Estimates for ideal, clean interfaces

Formula, Theory, Remark, Ideal work of separation [J m-2]
MnO₂(100)/BeS(110) stack, estimated r2SCAN+rVV10, -, 0.8
YbHg(100)/Ru(0001) stack, estimated r2SCAN+rVV10, -, 3
P6/mmm TaB2(10-12) on F-43m ScPtSb(110), estimated r2SCAN+rVV10, this method failed a lab check: work of separation, 2.9
Ni₃Sn₄(001)/CaAg(111) stack, estimated r2SCAN+rVV10, -, 1.8
Fm-3m CeO2(110) on R-3m Bi2GeTe4(0001), estimated r2SCAN+rVV10, -, 0.4
Pt₂B(0001)/MoN(112̄0) stack, estimated r2SCAN+rVV10, -, 3
SiGe(110)/ErAuSn(110) stack, estimated r2SCAN+rVV10, -, 2.1
P63/mmc Cd(0001) on Pm-3m Sc3InN(100), estimated r2SCAN+rVV10, -, 1.6